Estimates, from a fitted model

Columns: ML-estimated formation enthalpy [eV atom⁻¹]; ML-estimated volume per atom [Å³]
PrH3S3N4: -0.33 14.61
Mo0.3Pt1.7: -0.14 15.01
Y3Fe2NO6: -2.74 12.80
Sm2Ca [P63/mmc, #194]: -0.03 37.0
KAgS: -0.79 24.4
Cs2RbCeCl6 [Fm-3m, #225]: -2.46 37.9
Rh3S8: -0.51 16.33
PtScTe [P213, #198]: -1.13 21.3
Te3Co4TiO12: -1.53 12.83
Rb0.92Co2.07S3.8Se0.2: -0.67 20.7
NaCoO3: -1.19 12.27
Mg2Pd: -0.51 18.45
BiS0.85Se0.15I: -0.39 30.3
ScTiBe12Al2: -0.25 10.49
Cs2AuO3F: -1.30 21.9
Na0.2Li1.684Ni0.0384O [Fm-3m, #225]: -1.93 8.91
K3Li6P6N13: -0.89 11.13
RbCsO: -1.21 28.8
KRbPrTaO5 [P4/nmm]: -3.00 16.91
Ba3N2: -0.67 27.6
LaCo2: -0.10 16.89
V0.9Nb0.1S1.043: -1.14 14.62
ErGaO3: -3.14 11.82
Rb2SnF6 [P-3m1]: -2.98 16.84